Estimated by a model fitted to DFT

Task: estimate the ML-estimated r²SCAN+rVV10 result for monoclinic Ir4Si5(001)/cubic Ca(110).
Answer: work of separation W_sep 2.4 J/m2